| Crystal | Symmetry | Functional | Largest intraband plasma frequency [eV] |
|---|---|---|---|
| tetragonal Al12Ba3Pd16Zr6 | P4/nmm | ML-r²SCAN | 3.80 |